Compound	Space group	Theory	Zero-point energy [meV per atom]
Fr<sub>2</sub>BaV<sub>4</sub>O<sub>12</sub>	P4/nbm, tetragonal	ML-DFT (r2SCAN)	65.5